- Pd [No. 225], dilute-limit Sc incorporation: ML-r2SCAN heat of solution ΔH_sol from the pure element -3.7 eV
- Li11H12F3PO2 [No. 143]: ML-r2SCAN+rVV10 effective mass of electrons 1.1 m_0
- amorphous Ti34As36Te30: ML-r2SCAN with HSE06's shift (remark: a learned potential made the glass; this method failed a lab check) estimated Tauc bandgap Eg 1.4 eV
- V(110)/CrB-type TaB(101): ML-r2SCAN+rVV10 (remark: this method failed a lab check) work of separation 5.1 J m-2
- Se in the Cu matrix (T = 500 K): ML-r2SCAN ΔG_seg (bulk → GB) -0.8 eV
- amorphous As0.58Se0.17S0.16Al0.09: ML-r2SCAN+D3 (remark: a learned potential made the glass) formation energy -0.2 eV per atom
- amorphous TiZrOx (Ti:Zr = 79:21): ML-r2SCAN+rVV10 (remark: a learned potential made the glass) mass per unit volume 4.3 g cm⁻³
- CaS2 [No. 164], (0001) surface plane: ML-LDA E_surf 0.2 J m-2
- RuCd2Sn [P42/nnm], (113) surface: ML-r2SCAN E_surf 1.0 J m-2
- Hf2GeN4 [No. 62]: ML-r2SCAN shear modulus 106 GPa
- Ru2B3/diamond(100): ML-r2SCAN with HSE06 band edges (remark: this method failed a lab check) Schottky barrier to the conduction band 4.7 eV
- SnCdP2 [No. 122], Cr_Sn defect: ML-r2SCAN+rVV10 with HSE06 band edges (remark: further charges may be stable) (0/-) defect level above the top of the valence band 0.9 eV